crystal, symmetry, system, method, work function φ [eV]
Pr2C2S, C2/c, (10-1) surface, ML-r2SCAN+rVV10, 2.71
Hf6InSb, Pm-3, (211) surface, ML-DFT (r2SCAN), 3.71
tetragonal GaAgTe₂(102), P4/nmm, -, ML-r2SCAN+rVV10, 4.98
orthorhombic ErPdZn(100), Pnma, -, ML-DFT (r2SCAN), 2.94
cubic HfCu₄Au(100), F-43m, -, ML-DFT (r2SCAN), 4.70
tetragonal TiV₂AuN(100), P4/mmm, -, ML-DFT (r2SCAN), 3.67
Pt5PbSi, P4/mmm, (100) surface, ML-DFT (r2SCAN), 4.57
Ag5Cl, P-3m1, (0001) surface, ML-DFT (r2SCAN), 5.27